Values estimated by a neural network for real and hypothetical materials:

Ca₃MnZrO₇ (I4mm, no. 107), T = 300 K
functional: ML-r²SCAN+U
lattice heat diffusivity: 1.13 mm²/s

HgZn(SeCN)4 (I-4)
functional: ML-DFT-r2SCAN
energy separation ΔE to the next valence band: 0.007 eV